Task: estimate the ML-HSE06 + SOC result for the In₀.₈₇₅Al₀.₁₂₅P–Hg₀.₄₃₇₅Zn₀.₅₆₂₅S₀.₄₃₇₅Se₀.₅₆₂₅ heterointerface, coherently strained to (001)-oriented GaAs (remark: this method failed a lab check).
Answer: conduction-band edge of Hg₀.₄₃₇₅Zn₀.₅₆₂₅S₀.₄₃₇₅Se₀.₅₆₂₅ above that of In₀.₈₇₅Al₀.₁₂₅P -0.7 eV

Task: estimate the ML-HSE06 + SOC result for the In₀.₅Ga₀.₅As₀.₄₃₇₅P₀.₅₆₂₅–In₀.₃₁₂₅Ga₀.₆₈₇₅P heterointerface, coherently strained to (001)-oriented GaAs (remark: this method failed a lab check).
Answer: conduction-band edge of In₀.₃₁₂₅Ga₀.₆₈₇₅P above that of In₀.₅Ga₀.₅As₀.₄₃₇₅P₀.₅₆₂₅ 0.3 eV

Task: estimate the ML-HSE06 + SOC result for the ZnO–Mg₀.₁₈₇₅Zn₀.₈₁₂₅O heterointerface, coherently strained to (0001)-oriented ZnO (remark: this method failed a lab check).
Answer: conduction-band edge of Mg₀.₁₈₇₅Zn₀.₈₁₂₅O above that of ZnO 0.2 eV

Task: estimate the ML-HSE06 + SOC result for the In₀.₅Ga₀.₅Sb–In₀.₃₇₅Al₀.₃₇₅Ga₀.₂₅As₀.₅Sb₀.₅ heterointerface, coherently strained to (001)-oriented In₀.₃₇₅Al₀.₆₂₅Sb (remark: this method failed a lab check).
Answer: conduction-band edge of In₀.₃₇₅Al₀.₃₇₅Ga₀.₂₅As₀.₅Sb₀.₅ above that of In₀.₅Ga₀.₅Sb 0.0 eV